Approximate values from a learned model for real and hypothetical materials.

We ran ML-r2SCAN meta-GGA on Sc4TiPd3 [I4/mmm] and found that its ρλ along the worst axis is 27.0 ×10⁻¹⁶ Ω m².
We ran ML-r2SCAN+rVV10 shifted to the HSE06 gap on HfMgGd2Rb4O8 [Cmcm, #63] and found that its Abbe's number is 40.7.
When Sn3UPm [Pmma, #51] is calculated with ML-r2SCAN meta-GGA (remark: 4f moments left out), the magnetic polarization J is 0.000 T.
When Pt7Ni4In2Ti4Mg [C2, #5] is calculated with ML-r2SCAN meta-GGA, the atomic volume is 14.9 Å³/atom.